# Properties predicted by machine learning for real and hypothetical materials (not first-principles results)

According to ML-r2SCAN with HSE06 band edges, a film of Mo2B on O-terminated diamond(001) (remark: this method failed a lab check) has an electron injection barrier of 2.95 eV.
At the ML-r2SCAN meta-GGA level, a neutral Ta vacancy (VTa) in monoclinic TaNbO5 in Cc (Ta-rich) shows a ΔE_f of 15.25 eV.
According to ML-r2SCAN meta-GGA, tetragonal YAl3AgPdAu3 in I-4m2 has a bulk modulus of 121 GPa.
According to ML-r2SCAN meta-GGA, amorphous HfO2-SiO2-Al2O3-ZrO2 (23.5 mol% SiO2, 7 mol% Al2O3 and 4.3 mol% ZrO2, balance HfO2) (remark: a learned potential made the glass) has an ε(0) of 13.5.
At the ML-r2SCAN with hybrid band edges level, amorphous Sm0.7Ta0.3O1.8 on monolayer MoSe2 (remark: a learned potential made the glass; this method failed a lab check; 4f levels left out) shows a ΔE_c (Sm0.7Ta0.3O1.8 minus MoSe2) of 2.60 eV.
According to ML-r2SCAN meta-GGA, TiMn5Si2 in R3 has a bulk modulus of 111 GPa.
At the ML-r2SCAN+rVV10 level, Fm-3m K2Se(111) on R-3m KErTe2(0001) (remark: this method failed a lab check) shows a work of interfacial separation of 0.62 J m⁻².
At the ML model of the study of adsorption in HSE06 (starting from r2SCAN's structures) level, orthorhombic GeAlO3(121) surface in Pnma shows an E_ads of OH (HSE06) of 0.44 eV.
According to ML-r2SCAN+U, rhombohedral NaSr2CoNi4O10 in R3m has a hole mass of 3.8 m_e.
According to ML-HSE06 + SOC, the GaP/AlP0.3125As0.6875 heterojunction, strained to GaAs0.5625P0.4375 (110) (remark: this method failed a lab check) has a barrier height for electrons going from GaP to AlAs0.6875P0.3125 of -0.37 eV.
At the ML-r2SCAN meta-GGA level, tetragonal Sr3Ti5VSi3B3 in P4/nmm shows a predicted E_g of 0.00 eV.
According to ML-r2SCAN+rVV10, triclinic Ge20H24Cl2N8O6Se2 in P-1 has a hole mass of 3.7 m_e.
According to ML-r2SCAN meta-GGA, monoclinic Li3P8N12 in C2/m has an E_f of -0.66 eV atom⁻¹.
At the ML-r2SCAN+rVV10 level, a monoclinic Ta2Se3(10-1)/cubic InP(100) junction, coincidence cell 2 (remark: this method failed a lab check) shows a work of interfacial separation of 0.51 J m⁻².
According to ML-r2SCAN meta-GGA, RhAuSi3 in P3m1 has an E_f of -0.24 eV atom⁻¹.
According to ML-HSE06 hybrid DFT, orthorhombic TiGe3O8 in Immm has an ion-clamped dielectric constant of 4.43.
According to ML-r2SCAN meta-GGA, cubic MgZrIrAl in F-43m has a predicted E_g of 1.20 eV.
At the ML-r2SCAN and r2SCAN+rVV10 level, rhombohedral RbYSe2 in R-3m shows a static dielectric constant κ of 10.9.
According to ML-r2SCAN+rVV10 with HSE06 band edges, Ca replacing Na (CaNa) in orthorhombic Na2AuSb in Cmcm (remark: further charges may be stable) has a donor level (+/0) above E_v of 0.67 eV.
According to ML-r2SCAN meta-GGA, crystalline MoPd on amorphous ZrO2 (remark: a learned potential made the glass) has a rigid work of separation of 2.40 J m⁻².
According to ML-r2SCAN+rVV10, tetragonal Na3Cl in P4/mmm has a predicted E_g of 0.00 eV.
At the ML-r2SCAN+rVV10 level, hexagonal Sr3BiN in P63/mmc (temperature: 300 K) shows an isotopically pure lattice thermal conductivity of 2.54 W m⁻¹ K⁻¹.
According to ML-r2SCAN meta-GGA, hexagonal BaHf2Pt6 in P6/mmm has a bare plasma frequency ω_pl of 4.01 eV.
At the ML-r2SCAN+rVV10 level, Fe(110) on HfO2(001) (tetragonal zirconia structure) (remark: this method failed a lab check) shows a work of separation (WoS) of 1.79 J m⁻².